Learned estimates of DFT results for real and hypothetical materials:

monoclinic K3BiO4 [#13], (001) face, from the bulk band edges by ML-r2SCAN => E_vac − E_VBM 3.77 eV
Te impurity in Ti at T = 850 K by ML-r2SCAN => GB segregation free energy -0.44 eV
amorphous S-As (12 at.% As, balance S) by ML-r2SCAN+rVV10 (remark: a learned potential made the glass) => formation energy relative to the pure elements 0.04 eV atom⁻¹
monoclinic Y2MoO6 [#5] by ML-r2SCAN+U (remark: without LO-TO splitting) => ω_max(Γ) 873 cm⁻¹